Note: every value here is a machine-learned estimate of the named method's result; none was calculated or measured. Some random noise has been added.

According to estimated HSE06, the pair binding energy for neutral defects (energy cost of separating the pair) for the F–Li complex (F_P–Liᵢ) in zinc-blende GaP (F4̄3m) equals 1.0 eV.
Here the binding energy Eb for neutral pair from neutral constituents (positive means attraction) for a tungsten–vacancy defect pair (W_{Al}–V_{Al}) in zinc-blende AlAs is given by estimated HSE06 as about 1.0 eV.
For Rh(111) bonded to VN(001) with 1.1e15 S atoms per square centimetre in between (remark: not checked against measurements), the interfacial work of separation expected from estimated r2SCAN is about 0.6 J/m^2.
Evaluating the association energy (neutral pair from neutral constituents, energy released on pairing) for the Al-N pair (Al_Ga–N_i) in beta-Ga2O3 with estimated HSE06 gives about 0.97 eV.
Estimated HSE06 predicts the E_bind for neutral defects (isolated defects minus complex) for the hafnium–fluorine complex (Hf(B)–F(As)) in cubic AsB to be 3.4 eV.
As for the nearest-neighbour configuration of an adsorbed N atom and substitutional Te on the S site in MoS2 monolayer, the pairing energy (isolated neutral defects minus neutral pair, positive if bound) with estimated HSE06 comes out at about -0.81 eV.
The estimated r2SCAN prediction for the bulk-to-interface transfer energy (dopant energy at the best interface site minus that in the semiconductor) of the a-Ga2O3/Si(100) interface with the Cu_i defect (remark: an idealized interface; a learned potential made the glass) is -0.3 eV.
The estimated HSE06 value of the neutral-interstitial binding energy for the defect in α-Ge made by adding a single Cl interstitial to the Zn3V cluster is about 4.6 eV.
System: the O interstitial at the Si(100) face beneath a layer of ScRh3 (relaxed from COD 2310176) (remark: an idealized interface); functional: estimated r2SCAN; segregation energy per dopant atom: -1.1 eV.
Within estimated HSE06, the pairing energy (isolated neutral defects minus neutral pair, positive if bound) for a single vanadium adatom directly beside a single Pt atom replacing W in WSe2 monolayer comes to 3.4 eV.
We consider an adsorbed Li atom as a nearest neighbour of a single Be atom replacing Mo in MoSe2 monolayer, for which the estimated HSE06 neutral complex binding energy is 2.0 eV.
We report the estimated HSE06 binding energy (positive if they attract) (between neutral defects) for Au on Si's site next to Sr on Si's site in diamond cubic Si (Fd-3m) as 1.8 eV.
In this work, the interfacial dopant segregation energy for the W interstitial sitting between the a-Ga2O3 film and the Ge(100) surface (remark: an idealized interface; a learned potential made the glass) at the estimated r2SCAN level is -2.4 eV.
